Calculated results with some random noise added

compound & symmetry & case & functional & remark & result \\
\hline
ordered Hf₀.₅Zr₀.₅O₂ & No. 7 & complex of the H interstitial and La at the Hf position, compositionally ordered alloy & approximate HSE06 & the host may rearrange around La_Hf–H_i(+2); the host may rearrange around La_Hf(+1) & binding energy of the complex for (La(Hf)-Hᵢ)•• formed from La(Hf)• + Hᵢ• (> 0 is attractive) -0.53 eV \\
4H-SiC & P63mc & S on C's site next to interstitial F & approximate HSE06 & - & binding energy of the complex for (S(C)-Fᵢ)• formed from S(C)•• + Fᵢ′ (> 0 is attractive) 0.9 eV \\
HfO2 & Pca21 & F on O's site next to interstitial O & approximate HSE06 & F_O–O_i(-1) has rearranged away from the named sites; the host may rearrange around F_O–O_i(-3) & (−1/−3) charge transition level above the VBM 6.12 eV \\